Estimated by a model fitted to DFT

I4/mcm Mo2B(001) on Fm-3m CaF2(110) was studied in surrogate r2SCAN+rVV10 (remark: this method failed a lab check: work of separation), where its work per unit area to separate the interface into two free surfaces equals 0.8 J/m².
Within surrogate r2SCAN+rVV10, cubic ZrC (100) deposited on tetragonal Ti5Si4 (001) is found to have a work per unit area to separate the interface into two free surfaces of 3.1 J/m².
cubic ZrO2 (111) deposited on monoclinic PrCuS2 (001) was studied in surrogate r2SCAN+rVV10, where its work per unit area to separate the interface into two free surfaces equals 0.9 J/m².
Within surrogate r2SCAN+rVV10, orthorhombic Fe3C (010) deposited on MgCu2-type YPt2 (111) is found to have a work per unit area to separate the interface into two free surfaces of 3.8 J/m².
hexagonal TiB2 (0001) deposited on rhombohedral Ti2O3 (0001) was studied in surrogate r2SCAN+rVV10, where its work per unit area to separate the interface into two free surfaces equals 3.7 J/m².
I4/mmm Ba4Sb2O(001) on Fm-3m Mg2Si(111) was studied in surrogate r2SCAN+rVV10, where its work per unit area to separate the interface into two free surfaces equals 0.8 J/m².
body-centered cubic Nb (110) deposited on hcp Er (0001) was studied in surrogate r2SCAN+rVV10, where its work per unit area to separate the interface into two free surfaces equals 3.2 J/m².
Within surrogate r2SCAN+rVV10, orthorhombic ZrSi (001) deposited on tetragonal CuAl2 (211) is found to have a work per unit area to separate the interface into two free surfaces of 2.8 J/m².
Pm-3m LaPd3(110) on P21/c Ca3WO6(10-1) was studied in surrogate r2SCAN+rVV10 (remark: this method failed a lab check: work of separation), where its work per unit area to separate the interface into two free surfaces equals 1.9 J/m².
Within surrogate r2SCAN+rVV10, pyrite-type PdAs2 (100) deposited on orthorhombic V3B4 (110) is found to have a work per unit area to separate the interface into two free surfaces of 2.6 J/m².
tetragonal MoSi2 (001) deposited on Nowotny–Juza LiZnN (100) was studied in surrogate r2SCAN+rVV10 (remark: this method failed a lab check: work of separation), where its work per unit area to separate the interface into two free surfaces equals 1.6 J/m².
tetragonal AgAlS2 (103) deposited on cubic GaAs (110) was studied in surrogate r2SCAN+rVV10, where its work per unit area to separate the interface into two free surfaces equals 0.7 J/m².
cubic YZn (110) deposited on rhombohedral AlF3 (10-14) was studied in surrogate r2SCAN+rVV10 (remark: this method failed a lab check: work of separation), where its work per unit area to separate the interface into two free surfaces equals 1.7 J/m².
rhombohedral La2GeI2 (0001) deposited on orthorhombic PdS2 (001) was studied in surrogate r2SCAN+rVV10, where its work per unit area to separate the interface into two free surfaces equals 0.3 J/m².
Ni(001) on Bi2O3(−101) (bismite structure) was studied in surrogate r2SCAN+rVV10 (remark: this method failed a lab check: a work of adhesion's change between two substrates), where its reversible work per unit area to separate the interface into two free surfaces equals 1.4 J/m².
Within surrogate r2SCAN+rVV10, cubic CeO2 (111) deposited on tetragonal Sr4As2O (101) is found to have a work per unit area to separate the interface into two free surfaces of 0.8 J/m².